Compound; Symmetry; System; Functional; Remark; Ionisation energy [eV]
AgZn2AlTe4(100); I-42m, #121; from the bulk band edges; ML-r2SCAN+rVV10; -; 5.4
AgIn2AsSe2; I-4m2; (100) surface, from the bulk band edges; ML-HSE06; -; 5.5
Sr6YLu(BO3)6(10-11); R-3, #148; from the bulk band edges; ML-r2SCAN; -; 6.3
TbBe3Al3TlGa3Te16(10-110); R-3m, #166; from the bulk band edges; ML-HSE06; 4f levels left out; 5.6
ScS2(10-1); P21/c, #14; from the bulk band edges; ML-r2SCAN+rVV10; -; 5.4
Al2Cu(NO3)4(011); P-1, #2; from the bulk band edges; ML-HSE06; -; 8.6
Na3LaAs2(0001); P-3m1, #164; from the bulk band edges; ML-r2SCAN; -; 2.5
K6Si2OSe6(010); P21/c, #14; from the bulk band edges; ML-r2SCAN+rVV10; -; 3.8
TcAgSnGeO8; I41/amd; (001) surface, from the bulk band edges; ML-HSE06; -; 7.6
CsGaSe2(001); I-4m2, #119; from the bulk band edges; ML-r2SCAN; -; 2.6
Sb2OS2; P-1; (10-1) surface, from the bulk band edges; ML-r2SCAN+rVV10; -; 5.4
RbCoRhS3(10-1); P21/m, #11; from the bulk band edges; ML-r2SCAN; -; 4.1